Predictions of a model fitted to DFT for known or invented materials (not first-principles results)

orthorhombic BaGd2Te4 (Pnma, No. 62) by ML-HSE06 → estimated band gap 1.43 eV
AgZnAlSe3 (Pn-3) by ML-HSE06 → estimated band gap 2.02 eV
cubic BaGdInWO6 (F-43m, No. 216) by ML-HSE06 → estimated band gap 1.69 eV
tetragonal Ni6AlAs (P4/mmm, No. 123) by ML-HSE06 → estimated band gap 0.00 eV
cubic ZnCdIn4S8 (F-43m, No. 216) by ML-HSE06 → estimated band gap 1.99 eV
monoclinic K2Cu2SnO4 (C2/c, No. 15) by ML-DD-r²SCANH with spin-orbit coupling → estimated band gap 3.73 eV
monoclinic BiAlSe2 (C2/c, No. 15) by ML-HSE06 → estimated band gap 0.00 eV
(IO2)ClO4 (C2/c) by ML-HSE06 → estimated band gap 4.02 eV
monoclinic TaPdIO6 (C2, No. 5) by ML-HSE06 → estimated band gap 2.33 eV
monoclinic In3W2SbO12 (Pc, No. 7) by ML-DD-r²SCANH with spin-orbit coupling → estimated band gap 3.14 eV
monoclinic Rb2Li2US4 (P21, No. 4) by ML-HSE06 → estimated band gap 2.61 eV
Eu2Si9SnAs3Pd7 (Pmm2) by ML-HSE06 → estimated band gap 0.00 eV